A fitted model's guesses (not calculations).

Calculations on Cd4TeS3 (P-43m, No. 215) with ML-r2SCAN+rVV10 (remark: without LO-TO splitting) yield a top optical phonon of 271 cm-1.

Calculations on Ca4ZnS5 (P3m1) with ML-r²SCAN (remark: without LO-TO splitting) yield a top optical phonon of 351 cm-1.

With ML-r2SCAN+U, we obtain for SrZnFe4O8 (C2/m) (remark: without LO-TO splitting) a top optical phonon of 757 cm-1.

Calculations on TlTaO3 (Pm-3m, No. 221) with ML-r2SCANh (remark: without LO-TO splitting) yield a top optical phonon of 424 cm-1.

With ML-r2SCAN+rVV10, we obtain for InGa2Sb3 (Cc, No. 9) (remark: without LO-TO splitting) a top optical phonon of 220 cm-1.

Calculations on OsGa2 (Fddd, No. 70) with ML-r²SCAN (remark: without LO-TO splitting) yield a top optical phonon of 294 cm-1.

Calculations on CsBiMo2S8 (P-3, No. 147) with ML-r²SCAN (remark: without LO-TO splitting) yield a top optical phonon of 478 cm-1.

Calculations on Na2TeO4 (P4122) with ML-r²SCAN (remark: without LO-TO splitting) yield a top optical phonon of 764 cm-1.